Machine-learning estimates, not calculations

We ran ML-estimated r2SCAN+rVV10 on a film of bcc tungsten (110) on LaGa2 (10-11) and found that its ideal work of separation is 3.2 J/m^2. When a film of nickel disilicide (111) on diplatinum silicide (101) is calculated with ML-estimated r2SCAN+rVV10, the ideal work of separation is 2.49 J/m^2. When a film of titanium (0001) on indium nitride (0001)A is calculated with ML-estimated r2SCAN+rVV10 (remark: this method failed a lab check: work of separation), the ideal work of separation is 4.17 J/m^2. When a film of lanthanum antimonide (100) on AlInAs2 (100) [zincblende (110)] is calculated with ML-estimated r2SCAN+rVV10 (remark: this method failed a lab check: work of separation), the ideal work of separation is 0.7 J/m^2.